Estimates, from a fitted model

For each compound: ML-estimated band gap [electronvolts]; ML-estimated thermal conductivity κ [W/(m K)]; ML-estimated formation enthalpy [eV/atom]; ML-estimated static permittivity
Hg3K2Se4 (C2/c, no. 15), 1.89 0.45 -0.67 14.6
Cd0.6Ca0.4O, 3.25 4.5 -2.12 16.1
NdNi0.02BrO0.98, 4.69 2.7 -3.26 13.7
ZnPr2SrO5, 4.43 2.0 -3.15 23.7
In0.99Mg0.01As, 0.45 17 -0.30 15.0
Bi2Cu4I3, 1.17 0.75 -0.20 12.6
SnGdKO4, 4.50 3.3 -2.67 13.2
Bi1.56Sb0.44YO4Cl, 2.20 1.5 -2.18 23.9
HfS1.84Te0.16, 1.20 3.7 -1.70 27.6
CdS0.12Te0.88, 1.44 2.0 -0.53 10.5
RbVCu2Se4, 1.18 1.0 -0.74 8.8
Ge0.67Sn0.33Te, 0.52 1.1 -0.26 75
Cd0.9Hg0.1PtSe3, 1.01 1.6 -0.42 18.5
Ga4C3, 1.57 10 0.16 18.6
Be0.85Zn0.15Cr2O4, 3.21 9 -2.56 9.8
Cd3.76Ba0.24Mn3O10, 1.62 2.5 -1.71 24.2
Sb0.98Al0.02BrF8, 3.65 1.1 -1.72 4.52
AgAl0.83Ga0.17Te2, 2.01 0.9 -0.41 9.3
Eu3Sb2O7, 2.12 2.7 -2.69 14.2
GaInK2O4, 3.77 4.5 -2.00 9.3
Tl3CoCl4.5F0.5, 3.14 0.46 -1.14 12.9
CdAs1.7Sb0.3, 0.86 1.5 -0.07 20.2
VLiCd3O6, 2.87 1.9 -1.83 12.0
ZrS1.91O0.09, 1.84 5.7 -1.84 27.0